Properties predicted by machine learning for possibly hypothetical materials.

formula & theory & remark & hole barrier from the first layer into the second [eV] \\
\hline
β-AlGaO3/β-AlIn0.25Ga0.75O3 on β-Al1.25In0.25Ga0.5O3(010) & an ML model of a dielectric-dependent hybrid with spin–orbit coupling & this method failed a lab check & 0.1 \\
Sr0.5Pb0.5SnO3/Ba0.5Sr0.5Zr0.25Sn0.75O3 on Ba0.5Sr0.5Hf0.75Ti0.25O3(001) & an ML model of a dielectric-dependent hybrid with spin–orbit coupling & this method failed a lab check & 1.0 \\
K$_{0.5}$Ag$_{0.5}$TaO$_3$–Ba$_{0.5}$Sr$_{0.5}$Hf$_{0.75}$Sn$_{0.25}$O$_3$ heterointerface, coherently strained to (001)-oriented LaInO$_3$ & an ML model of a dielectric-dependent hybrid with spin–orbit coupling & this method failed a lab check & 0.7 \\
β-Al0.5Ga1.5O3/β-Al1.25Ga0.75O3 on β-Ga2O3(001) & an ML model of a dielectric-dependent hybrid with spin–orbit coupling & this method failed a lab check & 0.2 \\
β-Al1.25In0.25Ga0.5O3/β-Al0.25Ga1.75O3 on β-Al1.5Ga0.5O3(−201) & an ML model of a dielectric-dependent hybrid with spin–orbit coupling & this method failed a lab check & 0.0 \\
BaTiO3/CaTiO3 on SrTiO3(001) & an ML model of a dielectric-dependent hybrid with spin–orbit coupling & this method failed a lab check & 0.3 \\
Ba$_{0.5}$Pb$_{0.5}$ZrO$_3$–Ba$_{0.5}$Sr$_{0.5}$ZrO$_3$ heterointerface, coherently strained to (001)-oriented Ba$_{0.5}$Pb$_{0.5}$ZrO$_3$ & an ML model of a dielectric-dependent hybrid with spin–orbit coupling & this method failed a lab check & 0.8 \\
β-In0.25Ga1.75O3/β-Al1.5Ga0.5O3 on β-Al0.25In0.25Ga1.5O3(−201) & an ML model of a dielectric-dependent hybrid with spin–orbit coupling & this method failed a lab check & 0.4 \\
La$_{0.5}$Bi$_{0.5}$LuO$_3$–KTa$_{0.5}$Nb$_{0.5}$O$_3$ heterointerface, coherently strained to (001)-oriented PbSn$_{0.5}$Ti$_{0.5}$O$_3$ & an ML model of a dielectric-dependent hybrid with spin–orbit coupling & this method failed a lab check & 1.0 \\
La$_{0.5}$Bi$_{0.5}$Ga$_{0.5}$Y$_{0.5}$O$_3$–KNbO$_3$ heterointerface, coherently strained to (001)-oriented PbHf$_{0.25}$Ti$_{0.75}$O$_3$ & an ML model of a dielectric-dependent hybrid with spin–orbit coupling & this method failed a lab check & 0.8 \\
SrTiO3/SrSnO3 on KTaO3(001) & an ML model of a dielectric-dependent hybrid with spin–orbit coupling & this method failed a lab check & 1.0 \\
LaGa$_{0.25}$Sc$_{0.75}$O$_3$–BiSc$_{0.25}$Lu$_{0.75}$O$_3$ heterointerface, coherently strained to (001)-oriented KTa$_{0.5}$Nb$_{0.5}$O$_3$ & an ML model of a dielectric-dependent hybrid with spin–orbit coupling & this method failed a lab check & -1.0 \\
LaScO3/LaAl0.25Sc0.75O3 on SrTiO3(001) & an ML model of a dielectric-dependent hybrid with spin–orbit coupling & this method failed a lab check & 0.0 \\
K$_{0.5}$Ag$_{0.5}$NbO$_3$–NaTa$_{0.5}$Sb$_{0.5}$O$_3$ heterointerface, coherently strained to (001)-oriented PbTiO$_3$ & an ML model of a dielectric-dependent hybrid with spin–orbit coupling & this method failed a lab check & 1.0 \\
β-(Al$_{0.125}$Ga$_{0.875}$)$_2$O$_3$–β-Al$_{0.25}$In$_{0.5}$Ga$_{1.25}$O$_3$ heterointerface, coherently strained to (−201)-oriented β-Ga$_2$O$_3$ & an ML model of a dielectric-dependent hybrid with spin–orbit coupling & this method failed a lab check & -0.4 \\
Y$_{0.5}$Bi$_{0.5}$InO$_3$–NaTa$_{0.5}$Nb$_{0.5}$O$_3$ heterointerface, coherently strained to (001)-oriented Ba$_{0.5}$Sr$_{0.5}$HfO$_3$ & an ML model of a dielectric-dependent hybrid with spin–orbit coupling & this method failed a lab check & 0.4 \\
β-Al0.25Ga1.75O3/β-Al0.5In0.5GaO3 on β-Al0.5Ga1.5O3(−201) & an ML model of a dielectric-dependent hybrid with spin–orbit coupling & this method failed a lab check & -0.5 \\
SrHfO$_3$–NaSbO$_3$ heterointerface, coherently strained to (001)-oriented BaSnO$_3$ & an ML model of a dielectric-dependent hybrid with spin–orbit coupling & this method failed a lab check & -0.1 \\
β-AlIn$_{0.25}$Ga$_{0.75}$O$_3$–β-Al$_{1.25}$In$_{0.5}$Ga$_{0.25}$O$_3$ heterointerface, coherently strained to (010)-oriented β-Al$_{1.5}$Ga$_{0.5}$O$_3$ & an ML model of a dielectric-dependent hybrid with spin–orbit coupling & this method failed a lab check & 0.0 \\
CaHfO3/NaSbO3 on KTaO3(001) & an ML model of a dielectric-dependent hybrid with spin–orbit coupling & this method failed a lab check & 0.3 \\
YInO$_3$–PbTi$_{0.5}$Ge$_{0.5}$O$_3$ heterointerface, coherently strained to (001)-oriented K$_{0.5}$Ag$_{0.5}$Ta$_{0.25}$Sb$_{0.75}$O$_3$ & an ML model of a dielectric-dependent hybrid with spin–orbit coupling & this method failed a lab check & -0.9 \\
KNbO$_3$–Ba$_{0.5}$Ca$_{0.5}$ZrO$_3$ heterointerface, coherently strained to (001)-oriented PrScO$_3$ & an ML model of a dielectric-dependent hybrid with spin–orbit coupling & this method failed a lab check & 0.6 \\
Ba$_{0.5}$Ca$_{0.5}$ZrO$_3$–BaHf$_{0.5}$Sn$_{0.5}$O$_3$ heterointerface, coherently strained to (001)-oriented Ba$_{0.5}$Pb$_{0.5}$Hf$_{0.5}$Ti$_{0.5}$O$_3$ & an ML model of a dielectric-dependent hybrid with spin–orbit coupling & this method failed a lab check & 0.1 \\
β-(Al$_{0.75}$Ga$_{0.25}$)$_2$O$_3$–β-(Al$_{0.625}$Ga$_{0.375}$)$_2$O$_3$ heterointerface, coherently strained to (−201)-oriented β-Ga$_2$O$_3$ & an ML model of a dielectric-dependent hybrid with spin–orbit coupling & this method failed a lab check & -0.1 \\
β-Al0.75In0.5Ga0.75O3/β-Al0.25In0.25Ga1.5O3 on β-Al0.25Ga1.75O3(−201) & an ML model of a dielectric-dependent hybrid with spin–orbit coupling & this method failed a lab check & 0.2 \\
NaTaO$_3$–SrSnO$_3$ heterointerface, coherently strained to (001)-oriented LSAT & an ML model of a dielectric-dependent hybrid with spin–orbit coupling & this method failed a lab check & 0.3 \\
LaAl$_{0.25}$Y$_{0.75}$O$_3$–NaTaO$_3$ heterointerface, coherently strained to (001)-oriented LaScO$_3$ & an ML model of a dielectric-dependent hybrid with spin–orbit coupling & this method failed a lab check & -0.1 \\
KTaO3/Sr0.5Pb0.5Zr0.25Ti0.75O3 on GdScO3(001) & an ML model of a dielectric-dependent hybrid with spin–orbit coupling & this method failed a lab check & -1.0 \\
KTa$_{0.5}$Sb$_{0.5}$O$_3$–KTaO$_3$ heterointerface, coherently strained to (001)-oriented SrTiO$_3$ & an ML model of a dielectric-dependent hybrid with spin–orbit coupling & this method failed a lab check & -0.4 \\
BaTiO$_3$–CaTiO$_3$ heterointerface, coherently strained to (001)-oriented AgNbO$_3$ & an ML model of a dielectric-dependent hybrid with spin–orbit coupling & this method failed a lab check & 0.3 \\
Ba0.5Sr0.5ZrO3/PbZrO3 on BaSn0.25Ti0.75O3(001) & an ML model of a dielectric-dependent hybrid with spin–orbit coupling & this method failed a lab check & -1.2 \\
PbTiO3/LaAlO3 on NaSbO3(001) & an ML model of a dielectric-dependent hybrid with spin–orbit coupling & this method failed a lab check & 1.4 \\